Estimated by a model fitted to DFT

Within ML-predicted r2SCAN, Zn_{i} diffusion in diamond-cubic C (doubly positive) is found to have a migration barrier of 1.23 eV.
Within ML-predicted HSE06, a complex of C at the Ca position and Mn at the Ca position in cubic CaF2 [Fm-3m] (remark: shallow levels aren't counted) is found to have an ε(+2/+1) − Ev of 4.88 eV.
Hf_{i} diffusion in tetragonal ZrO2 (net charge +4) was studied in ML-predicted r2SCAN, where its migration barrier equals 2.18 eV.
A complex of As at the O position and Sr at the Si position in α-quartz SiO2 [P3_221] was studied in ML-estimated HSE06 (remark: shallow levels aren't counted), where its ε(+2/+1) − Ev equals 1.55 eV.
Within surrogate HSE06, Be on La's site next to Re on La's site in hexagonal La2O3 [P-3m1] is found to have an E_bind ((Be_{La}–Re_{La})^-1 from Be_{La}^-1 + Re_{La}^0, isolated defects minus complex) of 0.57 eV.
Be on B's site next to Cd on B's site in BN [F-43m] was studied in ML-estimated HSE06, where its E_bind (neutral defects, isolated defects minus complex) equals 1.3 eV.
A complex of Ta at the Hf position and Mn at an interstitial site in polar orthorhombic HfO2 [Pca2_1] was studied in surrogate HSE06 (remark: shallow levels aren't counted), where its ε(-3/-4) − Ev equals 5.4 eV.
Within ML-HSE06, a complex of Li at the Ge position and F at an interstitial site in alpha-quartz GeO2 [P3_121] is found to have an E_bind ((Li_{Ge}–F_{i})^0 from Li_{Ge}^0 + F_{i}^0, isolated defects minus complex) of 2.2 eV.
Al on Y's site next to Sn on Y's site in cubic Y2O3 [Ia-3] was studied in estimated HSE06 (remark: shallow levels aren't counted), where its ε(-1/-2) − Ev equals 5.33 eV.
A complex of substitutional As and substitutional Pd in c-Si was studied in ML-HSE06, where its E_bind (EF = Ev + Eg/2, isolated defects minus complex) equals 0.49 eV.
C on O's site next to Cu on Al's site in alpha-Al2O3 [R-3c] was studied in ML-estimated HSE06 (remark: shallow levels aren't counted), where its ε(-3/-4) − Ev equals 5.64 eV.
A complex of Be at the Ga position and Cl at the N position in alpha-GaN was studied in ML-estimated HSE06, where its E_bind (neutral defects, isolated defects minus complex) equals 4.48 eV.
Within ML-predicted HSE06, Pd on C's site next to interstitial N in 4H-SiC [P63mc] is found to have an E_bind ((Pd_{C}–N_{i})^0 from Pd_{C}^0 + N_{i}^0, isolated defects minus complex) of 1.48 eV.
S_{i} diffusion in zinc-blende GaAs (doubly positive) was studied in surrogate HSE06, where its migration barrier equals 1.15 eV.